Task: estimate the ML-r2SCAN result for InNi3Y4 (Pmm2, No. 25).
Answer: ε2^inter(0.75 eV) 48.6

Task: estimate the ML-r2SCAN result for Ni3V2ScSrGe3 (P-3m1, No. 164).
Answer: ε2^inter(0.75 eV) 22.0

Q: What does ML-r2SCAN give for CuReCo2 (P4/mmm)?
A: The ε2^inter(0.75 eV) is 56.

Q: What does ML-r2SCAN give for Ti5Te3Ge (P6_3/mcm, No. 193)?
A: The ε2^inter(0.75 eV) is 46.7.

Q: What does ML-r2SCAN give for SnIn11ZnTh3Ba (P3m1, No. 156)?
A: The ε2^inter(0.75 eV) is 81.

Task: estimate the ML-r2SCAN result for Au2Ru5NbSc2 (P2/m, No. 10).
Answer: ε2^inter(0.75 eV) 54

Q: What does ML-r2SCAN+rVV10 give for InY3N (P6_3/mmc, No. 194)?
A: The ε2^inter(0.75 eV) is 20.0.

Q: What does ML-r2SCAN give for YSc3Pd8Pb4 (R-3m)?
A: The ε2^inter(0.75 eV) is 42.4.

Q: What does ML-r2SCAN+rVV10 give for BiLa6P2Te3 (C2/m, No. 12)?
A: The ε2^inter(0.75 eV) is 13.9.

Q: What does ML-r2SCAN give for NiCu6Mn12MgGe6 (Cm, No. 8)?
A: The ε2^inter(0.75 eV) is 43.7.

Q: What does ML-r2SCAN give for Mg2PdAu (P4/mmm)?
A: The ε2^inter(0.75 eV) is 35.9.

Q: What does ML-r2SCAN give for BiIr2Mg8 (Cm, No. 8)?
A: The ε2^inter(0.75 eV) is 44.4.

Task: estimate the ML-r2SCAN result for InCo2Zn8 (C2/m, No. 12).
Answer: ε2^inter(0.75 eV) 54

Task: estimate the ML-r2SCAN result for Y4SiSb (P4/mcc, No. 124).
Answer: ε2^inter(0.75 eV) 26.5

Task: estimate the ML-r2SCAN+rVV10 result for Pt7Fe4La4Ca6 (Cmmm, No. 65).
Answer: ε2^inter(0.75 eV) 40.0

Q: What does ML-r2SCAN give for In6Ca8Li3Si2Ge (I4/m, No. 87)?
A: The ε2^inter(0.75 eV) is 26.4.

Task: estimate the ML-r2SCAN result for Fe5Ga2N (Pbam).
Answer: ε2^inter(0.75 eV) 48.9

Task: estimate the ML-r2SCAN result for ordered Mg0.5Zn0.5RhGa (P-3m1, No. 164).
Answer: ε2^inter(0.75 eV) 24.8

Q: What does ML-r2SCAN give for Co2YSiB (I4mm, No. 107)?
A: The ε2^inter(0.75 eV) is 27.8.

Task: estimate the ML-r2SCAN+rVV10 result for GaCd2AgSe2Te2 (Pm, No. 6).
Answer: ε2^inter(0.75 eV) 1.27

Task: estimate the ML-r2SCAN result for Y2Bi (P4/mmm, No. 123).
Answer: ε2^inter(0.75 eV) 21.6

Task: estimate the ML-r2SCAN+rVV10 result for In4Bi11Se4 (P-1).
Answer: ε2^inter(0.75 eV) 43.8

Q: What does ML-r2SCAN give for CdAu3Hf2 (Fmmm, No. 69)?
A: The ε2^inter(0.75 eV) is 36.5.

Q: What does ML-r2SCAN give for HfMgY2O (P4/mmm, No. 123)?
A: The ε2^inter(0.75 eV) is 24.2.